Estimates, from a fitted model

For each compound: ML-estimated bulk modulus K [GPa]; ML-estimated formation enthalpy [eV per atom]; ML-estimated average atomic volume [Å³]; ML-estimated Young's modulus [gigapascals]
Ta3C0.5N1.5: 310 -1.0 12.30 405
Cs10NbTe9: 12 -1.1 48.9 15.4
HoH (holmium monohydride): 68 -0.61 16.08 98
NaIn(TiO3)2: 140 -2.8 11.42 186
KZnI3: 12 -1.1 39.0 15.8
Mg0.962Yb0.049Fe0.049Si0.94O2.989: 150 -3.2 10.35 212
RbAl0.69Fe0.31Ge2O6: 79 -2.2 14.70 96
Co3Te: 90 -0.02 14.16 103